ML estimates for real and hypothetical materials (not calculations):

Calculations on Ge vacancy in PrGeBO5 (P31) with ML-r2SCAN with HSE06 band edges (remark: further charges may be stable; 4f levels left out) yield a (0/-1) CTL above the VBM of 2.23 eV.

Calculations on Nb2MgSiTe4 (P21/c) with ML-r²SCAN yield an average lattice thermal conductivity κL at room temperature without isotope scattering (Boltzmann transport equation, r2SCAN) of 6.4 W/m-K.

Calculations on monolayer ZrS2 on TiTe2 with ML-r2SCAN+rVV10 yield an unrelaxed work of adhesion of 0.26 J/m^2.

Calculations on a (101)-oriented surface of Bi2 Br1 Nd1 O4 (P4/mmm) (from the bulk band edges) with ML-r²SCAN (remark: 4f levels left out) yield an ionization energy of 5.65 eV.

With ML-r²SCAN, we obtain for a (0001)-oriented surface of Nd1 O6 Sb1 Si1 (P312) a surface formation energy of 1.40 J/m^2.

Calculations on NaHF₂(11-20) (R-3m) on top of Pb₃O₄(100) (Pbam) with ML-r2SCAN+rVV10 (remark: this method failed a lab check) yield an ideal work of separation of 0.43 J/m^2.

With ML-HSEsol, we obtain for Cu16Co15SbSe16As16 (C2) a formation enthalpy of -0.23 eV atom⁻¹.

With ML-r²SCAN, we obtain for a (12-2)-oriented surface of Na3 O5 Sb1 Zn1 (P-1) an ionization energy of 4.87 eV.